Estimates, from a fitted model

ML-estimated hardness [GPa]
Bi2Ba2K3Cl3O14 1.53
Al12Se (space group R-3m) 2.88
Ca0.931Mg2.051Cd0.01Al0.008 (space group P63/mmc, No. 194) 2.03
Pb2Bi2S3O2 1.01
Co6Ta8N13 17.5
Tl3SbSe3 0.58
Mg0.02Hg0.98Pt2Se3 1.74
SrP6 4.05